Within ML-r2SCAN+U, the (13-1) BaFePoO6 surface (space group C2, No. 5) (from the bulk band edges) is found to have an ionization energy of 6.2 eV.
Within ML-HSE06, the (103) surface of Cs2PdI6 (space group I4/mmm) (from the bulk band edges) is found to have an ionization energy of 6.3 eV.
Within ML-HSE06, the (111) Hg2Ti3O8 surface (space group C2/m, No. 12) (from the bulk band edges) is found to have an ionization energy of 7.6 eV.
Within ML-r2SCAN+rVV10, the (100) Sr3InP3 surface (space group Pnma, No. 62) (from the bulk band edges) is found to have an ionization energy of 3.2 eV.
the (110) Li5AsO5 surface (space group C2/m, No. 12) (from the bulk band edges) was studied in ML-HSE06, where its ionization energy equals 6.1 eV.
The (001) surface of Cu2MnSiSe4 (space group I-42m) (from the bulk band edges) was studied in ML-HSE06, where its ionization energy equals 5.4 eV.
the (011) AlCuH3F3 surface (space group Pccn, No. 56) (from the bulk band edges) was studied in ML-r2SCAN+U, where its ionization energy equals 6.1 eV.
Within ML-r2SCAN, the (010) surface plane of SrB3O5(OH) (space group Pna21, No. 33) (from the bulk band edges) is found to have an ionization energy of 7.1 eV.